crystal & method & energy per unit area to separate the interface into unrelaxed slabs [J/m²] \\
\hline
NiSi₂(110)–GaS monolayer interface & ML-r2SCAN+rVV10 & 0.3 \\
Cd(0001)–MoSi₂N₄ monolayer interface & ML-r2SCAN+rVV10 & 0.4 \\